Predictions of a model fitted to DFT for materials that may not exist:

ML-r²SCAN+D3 run on a-S₅₈Se₃₀Ge₁₂ (remark: a learned potential made the glass) finished: formation energy = -0.02 eV/atom
ML-r²SCAN+D3 run on a-Ge₄₁S₃₂As₁₅Si₁₂ (remark: a learned potential made the glass) finished: formation energy = -0.13 eV/atom
ML-r²SCAN+D3 run on a-Se₆₁S₂₁Sb₁₃Ge₅ (remark: a learned potential made the glass) finished: formation energy = -0.02 eV/atom
ML-r²SCAN run on a-Al₂O₃-La₂O₃-SiO₂ (molar ratio 37:31.1:31.9) (remark: a learned potential made the glass) finished: formation energy = -3.35 eV/atom
ML-r²SCAN+D3 run on amorphous Sb41Ge22Se37 (remark: a learned potential made the glass) finished: formation energy = -0.05 eV/atom
ML-r²SCAN run on amorphous Si70Sc24Ti6 oxynitride with 20% N (remark: a learned potential made the glass) finished: formation energy = -2.67 eV/atom
ML-r²SCAN run on a-MgO-SiO₂-La₂O₃ (molar ratio 59.1:37.3:3.6) (remark: a learned potential made the glass) finished: formation energy = -3.00 eV/atom
ML-r²SCAN run on amorphous Si96Y4 oxide (remark: a learned potential made the glass) finished: formation energy = -2.95 eV/atom
ML-r²SCAN run on a-SiO₂-SrO-Ta₂O₅-TiO₂ (molar ratio 49.5:33:9.9:7.7) (remark: a learned potential made the glass) finished: formation energy = -3.10 eV/atom
ML-r²SCAN run on a-Al₂O₃-Sc₂O₃-SiO₂ (molar ratio 33.9:27.4:38.7) (remark: a learned potential made the glass) finished: formation energy = -3.26 eV/atom
ML-r²SCAN run on a-Ge₀.₆₃Al₀.₂₂Y₀.₀₉Ti₀.₀₆O₁.₁₇N₀.₄₅ (remark: a learned potential made the glass) finished: formation energy = -2.03 eV/atom
ML-r²SCAN run on a-Si₀.₄₃La₀.₄₂Ti₀.₁₅O₁.₂₈N₀.₃₄ (remark: a learned potential made the glass) finished: formation energy = -2.90 eV/atom
ML-r²SCAN+D3 run on a-Se₃₃S₃₂Sb₂₁Si₁₄ (remark: a learned potential made the glass) finished: formation energy = -0.34 eV/atom
ML-r²SCAN run on amorphous Si74Y14Sc12 oxide (remark: a learned potential made the glass) finished: formation energy = -3.11 eV/atom
ML-r²SCAN run on amorphous Se74Al21Y5 oxynitride with 17% N (remark: a learned potential made the glass) finished: formation energy = -1.73 eV/atom
ML-r²SCAN run on a-La₂O₃-SiO₂-Al₂O₃ (molar ratio 33.8:46.2:20) (remark: a learned potential made the glass) finished: formation energy = -3.37 eV/atom